Calculated results with some random noise added

Compound  Space group  System  Functional  Remark  Result
wurtzite GaN  -  As on the N site paired with interstitial Be  approximate HSE06  the host may rearrange around As_N–Be_i(0)  E_B (neutral) 0.3 eV
bulk 2H-MoS2  -  substitutional F on the S sublattice paired with Se at a S site  approximate HSE06  F_S–Se_S(0) has its parts in two layers  binding energy (positive if they attract) (between neutral defects) -0.3 eV
monoclinic ZrO2  -  single N atom replacing O and one Ge atom in place of a host Zr atom side by side  approximate HSE06  Ge_Zr–N_O(+5) has rearranged away from the named sites  binding energy of the complex formed via Ge_Zr(0) + N_O(+5) → Ge_Zr–N_O(+5) 1.48 eV
alpha-quartz SiO2  -  Si monovacancy next to an interstitial H atom  approximate HSE06  -  position of the +1/0 level above the VBM 2.06 eV
cubic BN  -  Mg in place of one B atom  approximate HSE06  -  transition level above valence band (+1/0) -0.17 eV
rutile GeO2  -  one H atom in an interstitial position with one Al atom in place of a host Ge atom as its nearest neighbour  approximate HSE06  -  equilibrium binding energy at the conduction band's bottom 0.32 eV
wurtzite AlN  P63mc  complex of a vacant N site and a single H interstitial at nearest-neighbour separation  approximate HSE06  -  transition level above valence band (0/-1) 4.34 eV
monoclinic HfO2  P21/c  Ba on Hf's site next to Ti on Hf's site  approximate HSE06  -  pair binding energy (Ba_Hf(-2) + Ti_Hf(0) → Ba_Hf–Ti_Hf(-2)) 0.48 eV